Estimates, from a fitted model

# ML-estimated thermal conductivity k [W/(m K)]
P1.2Nb0.8O5 is 5.8
I2O7 is 5.6
AuYO2 is 7.4
ErPtSb is 3.17
Ru11Ge8 is 5.2
BaBe8N6 is 7.8
KLaSn2O6 is 4.13
Hf3Ni3C4 is 14.4
CePd4P12 is 5.7
BiSCl0.87I0.13 is 0.78
ZrInCu4 is 18.0
LuNb3O9 is 1.80
Y2Si2S7 is 1.90
SrZn(CO3)2 is 2.28
K0.95Ni1.88Co0.12Se2 is 2.33
YCeAs is 3.41